Machine-learning estimates, not calculations

Formula	Space group	Case	Functional	Remark	Result
beta-Si3N4	P63/m	nearest-neighbor pair of a Mn atom at an interstitial site and Mg on the Si site	ML-HSE06	shallow levels aren't counted	thermodynamic +1/0 level above the valence band 1.05 eV
wurtzite ZnO	P63mc	vacancy of Zn next to interstitial F	ML-predicted HSE06	shallow levels aren't counted	location of ε(-2/-3) above the valence band edge 2.31 eV
α-Al2O3	-	single Al vacancy as a nearest neighbour of an interstitial O atom	ML-HSE06	shallow levels aren't counted	ε(+2/+1) − E_V 0.71 eV
quartz (SiO2)	P3221	single Mg atom replacing Si and an interstitial Na atom side by side	ML-predicted HSE06	shallow levels aren't counted	+1/0 level, VBM-referenced 1.46 eV